Crystal  Method  Remark  Interfacial cleavage energy [J m⁻²]
Co(0001)/YTaO4(−111) (M′-fergusonite type) interface  ML-r2SCAN+rVV10  this method failed a lab check  1.1